Properties predicted by machine learning for materials that may not exist:

With ML-r2SCAN, we obtain for the (0 2 1) face of O4PdZn2 in Cmmm, no. 65 (from the bulk band edges) an ionization energy of 6.05 eV.
Calculations on the (1 1 0) face of Mg2MoO7Se in P2_1, no. 4 (from the bulk band edges) with ML-HSE06 yield an ionization energy of 8.58 eV.